Neural-network predictions for materials that may not exist

With ML-r2SCAN+rVV10 with HSE06 band edges, we obtain for cubic AlAs(110) with a rhombohedral CaPdF₆(011̄2) overlayer a ΔEv (CaPdF₆ relative to AlAs) of -3.3 eV.

Calculations on orthorhombic tantalum aluminum sulfide TaAlS (space group #63) with ML-PBEsol yield a bulk elastic modulus of 128 GPa.

Calculations on orthorhombic strontium gallium oxide SrGa₄O₇ (space group #31) with ML-r2SCAN yield an ε_inf of 3.2.

With ML-r2SCAN+U, we obtain for the lithium–silicon anti-site defect pair in monoclinic Li₂SiO₃ (space group #12) (charge: 0) a swap energy ΔE_swap for two nearby atoms of 2.0 eV.